Estimates for ideal, clean interfaces

| Crystal | Functional | Remark | Work of separation W_sep [J m-2] |
|---|---|---|---|
| Pt3Sn(111) on ScN(001) (rock salt structure) | ML-predicted r2SCAN+rVV10 | this method failed its lab check | 1.6 |